Estimated by a model fitted to DFT

Within estimated r2SCAN+rVV10, Pm-3m NbIr3(100) on P63/mmc Ta2AlC(0001) is found to have a work of separation of 6.95 J/m2. a Ru2Si (100)/LuMg (110) junction was studied in estimated r2SCAN+rVV10, where its work of separation equals 4.32 J/m2. a PtGe2 (110)/cubic NbN (100) junction was studied in estimated r2SCAN+rVV10, where its work of separation equals 1.42 J/m2. a LaRh (001)/Rh2P (111) junction was studied in estimated r2SCAN+rVV10, where its work of separation equals 2.68 J/m2. Within estimated r2SCAN+rVV10, Cmcm ZrSi(010) on I4/mmm NbGa3(101) is found to have a work of separation of 2.82 J/m2. Within estimated r2SCAN+rVV10, Fm-3m Au(110) on I41md TaP(101) is found to have a work of separation of 2.67 J/m2. Within estimated r2SCAN+rVV10, a Co2MnSi (110)/Ni2In3 (01-11) junction is found to have a work of separation of 2.52 J/m2. a ThNi2 (0001)/AlB2-type YSi2 (10-11) junction was studied in estimated r2SCAN+rVV10, where its work of separation equals 3.65 J/m2. Within estimated r2SCAN+rVV10, a TaAs (001)/RuP2 (010) junction (remark: this method failed a lab check: work of separation) is found to have a work of separation of 3.79 J/m2. a Cr5B3 (101)/Si (110) junction was studied in estimated r2SCAN+rVV10 (remark: this method failed a lab check: work of separation), where its work of separation equals 4.22 J/m2. Within estimated r2SCAN+rVV10, a Zr5Te6 (11-20)/Ti3Se4 (10-10) junction is found to have a work of separation of 1.33 J/m2. Within estimated r2SCAN+rVV10, a CuS2 (100)/LaPt2 (110) junction is found to have a work of separation of 2.15 J/m2. a MoSi2 (001)/cubic CdSe (110) junction was studied in estimated r2SCAN+rVV10 (remark: this method failed a lab check: work of separation), where its work of separation equals 0.92 J/m2. Within estimated r2SCAN+rVV10, Nb (110) on top of Sc-terminated ScB2 (0001) (remark: this method has passed no lab check, and failed one on pairs that react) is found to have a work of separation of 3.33 J/m2. Within estimated r2SCAN+rVV10, a V3Sn (100)/ZrTe (10-11) junction is found to have a work of separation of 2.95 J/m2. Within estimated r2SCAN+rVV10, a WN (10-10)/PtF4 (100) junction (remark: this method failed a lab check: work of separation) is found to have a work of separation of 1.29 J/m2. Within estimated r2SCAN+rVV10, a TiN (100)/YPo (100) junction is found to have a work of separation of 0.75 J/m2. Within estimated r2SCAN+rVV10, a Ti6Ge5 (010)/K (100) junction is found to have a work of separation of 1 J/m2. a MoSe2 (0001)/Mg2Sn (111) junction was studied in estimated r2SCAN+rVV10, where its work of separation equals 0.47 J/m2. a CoPt (100)/BaAg2 (121) junction was studied in estimated r2SCAN+rVV10, where its work of separation equals 2.42 J/m2. Within estimated r2SCAN+rVV10, an Ag (110)/MoB (001) junction is found to have a work of separation of 2.25 J/m2. a SnO (001)/SrCaSn (001) junction was studied in estimated r2SCAN+rVV10, where its work of separation equals 0.49 J/m2. Within estimated r2SCAN+rVV10, a Cu3Sn (021)/MoSi2 (101) junction is found to have a work of separation of 2.62 J/m2. Within estimated r2SCAN+rVV10, an Au (111)/AgSbF6 (110) junction (remark: this method failed a lab check: work of separation) is found to have a work of separation of 0.41 J/m2. Fm-3m PbTe(100) on Fm-3m CaO(100) was studied in estimated r2SCAN+rVV10, where its work of separation equals 0.42 J/m2. Within estimated r2SCAN+rVV10, a Pd (111)/Ru5Si3 (100) junction is found to have a work of separation of 4.21 J/m2. a Pr2O2Te (103)/CdAs2 (100) junction was studied in estimated r2SCAN+rVV10, where its work of separation equals 0.7 J/m2. Within estimated r2SCAN+rVV10, a LaSn3 (110)/Nb4O5 (100) junction is found to have a work of separation of 3.02 J/m2. P-3m1 Ti2O(0001) on Pnma SrCO3(001) was studied in estimated r2SCAN+rVV10 (remark: this method failed a lab check: work of separation), where its work of separation equals 0.96 J/m2. Within estimated r2SCAN+rVV10, I41/amd Mo2N(100) on P-3m1 Ti2O(01-11) is found to have a work of separation of 3.7 J/m2. a Mo3Ga (100)/CdBr2 (0001) junction was studied in estimated r2SCAN+rVV10 (remark: this method failed a lab check: work of separation), where its work of separation equals 0.59 J/m2. Within estimated r2SCAN+rVV10, a PaAs2 (001)/tetragonal GeO2 (100) junction (remark: this method failed a lab check: work of separation) is found to have a work of separation of 1.35 J/m2.